Surrogate-model predictions

Si2N2O [Cmc21], F_O-W_Si complex by ML-HSE06 (remark: shallow levels aren't counted) -> energy of the +2/+1 transition below the conduction band bottom 5.1 eV
zinc-blende InP, interstitial F next to interstitial Ni by ML-predicted HSE06 (remark: shallow levels aren't counted) -> ε(+1/0) measured down from the conduction band edge 0.78 eV
rutile (TiO2), Ge_Ti substitution next to a Se_O substitution by ML-HSE06 (remark: shallow levels aren't counted) -> energy of the +5/+4 transition below the conduction band bottom 3.19 eV
hafnon, HfSiO4, nearest-neighbour pair of Ti substituting for Hf and an extra Cl atom between lattice sites by ML-HSE06 (remark: shallow levels aren't counted) -> +2/+1 thermodynamic level below the CBM 6.65 eV